According to ML-r2SCAN with HSE06 band edges, the interface between NiSb and O-terminated diamond(001) (remark: this method failed a lab check) has a ΦBn of 3.01 eV.
According to ML-r2SCAN with HSE06 band edges, the interface between ZrZn₂ and Si(001), with interfacial Hf (remark: this method failed a lab check) has a ΦBn of 0.24 eV.
According to ML-r2SCAN with HSE06 band edges, the interface between TiSb and GaN(10-10) (remark: this method failed a lab check) has a ΦBn of 0.39 eV.
At the ML-r2SCAN with HSE06 band edges level, YSe on Si(110) (remark: this method failed a lab check) shows a ΦBn of 0.71 eV.
At the ML-r2SCAN with HSE06 band edges level, the interface between MoB and ZnS(110) (remark: this method failed a lab check) shows a ΦBn of 1.37 eV.
According to ML-r2SCAN with HSE06 band edges, the interface between Hf₅Si₃ and Si(111), with interfacial N (remark: this method failed a lab check) has a ΦBn of 0.47 eV.
At the ML-r2SCAN with HSE06 band edges level, the interface between V₂C and β-Ga₂O₃(-201) (remark: this method failed a lab check) shows a ΦBn of -0.16 eV.
At the ML-r2SCAN with HSE06 band edges level, PtCoO2 on F-terminated diamond(111) (remark: this method failed a lab check) shows a ΦBn of 1.89 eV.
At the ML-r2SCAN with HSE06 band edges level, the interface between ZrB₂ and Ge(111) (remark: this method failed a lab check) shows a ΦBn of 0.55 eV.
At the ML-r2SCAN with HSE06 band edges level, the interface between Y₅Sn₃ and H-terminated diamond(110) (remark: this method failed a lab check) shows a ΦBn of 4.29 eV.
According to ML-r2SCAN with HSE06 band edges, RuZn3 on InGaP2(001) (remark: this method failed a lab check) has a ΦBn of 0.79 eV.
At the ML-r2SCAN with HSE06 band edges level, the interface between ErPt₂ and ZnO(0001) (remark: this method failed a lab check; 4f levels left out) shows a ΦBn of -0.53 eV.
According to ML-r2SCAN with HSE06 band edges, LaRh2 on β-Ga2O3(100) (remark: this method failed a lab check) has a ΦBn of 0.19 eV.
According to ML-r2SCAN with HSE06 band edges, the interface between TaSn₂ and Si(110), with interfacial Te (remark: this method failed a lab check) has a ΦBn of 0.36 eV.
At the ML-r2SCAN with HSE06 band edges level, La3Te4 on AlGaN2(000-1) (remark: this method failed a lab check) shows a ΦBn of 2.14 eV.
According to ML-r2SCAN with HSE06 band edges, the interface between Er₅Si₃ and Si(111), with interfacial Sc (remark: this method failed a lab check; 4f levels left out) has a ΦBn of 0.25 eV.